These calculated values have been blurred a little, so none is exact.

What does approximate HSE06 give for the E(solute at interface) − E(solute in bulk AlAs) of Sc in place of Al or Ga at the interface of AlAs on GaAs(001) (1.56×10¹⁴ per cm²)? about 0.09 eV.
System: N on O's site next to a vacancy of Mg in MgO (Fm-3m) (remark: N_O–v_Mg can rearrange into a lower defect); functional: approximate r2SCAN; lowest energy found relative to the nearest-neighbour configuration for defects 4.7 Å apart in charge state -3: -1.05 eV.
[approximate PBE0] The pairing energy ((Al(Hf)–S(O))••••• formed from Al(Hf)′ + S(O)••••••, positive = bound) for a defect pair of S replacing O and Al replacing Hf in monoclinic HfO₂ (remark: the host may rearrange around Al_Hf–S_O(+5); Al_Hf–S_O(+5) may not be converged; the host may rearrange around S_O(+6); S_O(+6) may not be converged; a level of Al_Hf–S_O may be missing) is about 3.45 eV.
As for monolayer MoSi2N4 on HfSiS, the unrelaxed W_sep with approximate r²SCAN+rVV10 comes out at about 0.30 J/m2.
The approximate HSE06+SOC conduction band offset E_c(second layer) − E_c(first layer) for Al₀.₀₆₂₅Ga₀.₉₃₇₅N/In₀.₀₆₂₅Al₀.₉₃₇₅N, (0001) orientation, at the in-plane lattice constant of GaN is about 1.1 eV.
Method: approximate HSE06; property: [1 0 0] migration barrier; structure: migration of the Ag interstitial in ordered ferroelectric Hf₀.₅Zr₀.₅O₂ (+1 charge state); value: about 1.1 eV.
For the valence band offset E_v(film) − E_v(substrate) for Fm-3m MgO(100) on Fm-3m GeTe(100), the approximate r²SCAN+rVV10 with HSE06 band edges value is -2.1 eV.
Checked the approximate r2SCAN E_b(sol–vac) (attraction positive) for the Mn–vacancy pair moving on the Mo sublattice in bcc Mo and got about 0.11 eV.
What does approximate r2SCAN give for the (+1/0) donor level above the valence band of As on B's site next to Be on B's site in cubic BAs (F-43m)? about 0.89 eV.
